single-layer Bi₂Te₃/Pt₃Sn (111); ML-r²SCAN+rVV10; work of separation without relaxation: 1.13 J m⁻²
single-layer BiOCl/In (101); ML-r²SCAN+rVV10; work of separation without relaxation: 0.29 J m⁻²
monolayer WSi2N4 on NiTe2; ML-r²SCAN+rVV10; work of separation without relaxation: 0.28 J m⁻²
single-layer arsenene/Ta (110); ML-r²SCAN+rVV10; work of separation without relaxation: 3.23 J m⁻²
single-layer MoSi₂N₄/TaC (100); ML-r²SCAN+rVV10; work of separation without relaxation: 0.48 J m⁻²
single-layer SnS/Td-WTe₂; ML-r²SCAN+rVV10; work of separation without relaxation: 0.32 J m⁻²
single-layer MoSe₂/NbS₂; ML-r²SCAN+rVV10; work of separation without relaxation: 0.36 J m⁻²
single-layer InSe/HfN (100); ML-r²SCAN+rVV10; work of separation without relaxation: 2.21 J m⁻²
single-layer WSSe (S side down)/AuIn₂ (111); ML-r²SCAN+rVV10; work of separation without relaxation: 0.42 J m⁻²
single-layer MoS₂/Ti₃C₂Cl₂; ML-r²SCAN+rVV10; work of separation without relaxation: 0.29 J m⁻²
single-layer α-In₂Se₃ (tetrahedral In down)/VS₂; ML-r²SCAN+rVV10; work of separation without relaxation: 0.25 J m⁻²
single-layer InSe/Ti (112̄0); ML-r²SCAN+rVV10; work of separation without relaxation: 5.72 J m⁻²
single-layer MoS₂/ZrTe₂; ML-r²SCAN+rVV10; work of separation without relaxation: 0.26 J m⁻²
single-layer PbI₂/NbN (100); ML-r²SCAN+rVV10; work of separation without relaxation: 1.02 J m⁻²
monolayer MoS2 on IrTe2; ML-r²SCAN+rVV10; work of separation without relaxation: 0.30 J m⁻²
single-layer ZrNCl/Ti₂CCl₂; ML-r²SCAN+rVV10; work of separation without relaxation: 0.23 J m⁻²